{"formula": "Zn2Te", "sg": "P42/mnm", "xc": "ML-PBEsol", "resistivity at 300 K [μΩ cm]": 43.6}
{"formula": "amorphous silicon aluminum strontium barium oxide (Si0.42Al0.29Sr0.16Ba0.13O1.565)", "xc": "ML-r2SCAN", "remark": "a learned potential made the glass", "static dielectric constant": 8.1}
{"formula": "Sr5CaFe3N6", "sg": "#43", "case": "at a temperature of 300 K", "xc": "ML-r2SCAN", "isotopically pure lattice thermal conductivity [W/(m K)]": 3.4}
{"formula": "TcIr4", "sg": "#87", "xc": "ML-PBEsol", "shear modulus [GPa]": 244}